# Machine-learning estimates for real and hypothetical materials (not first-principles results)

crystal, space group, case, theory, result
YIrPb, No. 189, (11-20) slab, ML-r2SCAN, work function 3.73 eV
TiTeCl, No. 59, -, ML-r2SCAN+rVV10, estimated band gap 0.00 eV